Estimates, from a fitted model

ML-estimated volume per atom V₀ [Å³]:
H5FeBrC5O2N3 is 12.98
Y3Si6N3O10F4 is 13.08
HKO3S is 14.34
Cs2KMnSi6N6 (P2_1/c, no. 14) is 17.60
CaSiPtO5 is 11.88
ScH9C3 (P-1, no. 2) is 9.02
Sr2Nb2TeO10 is 13.97
Tb2Cu2O5 is 13.20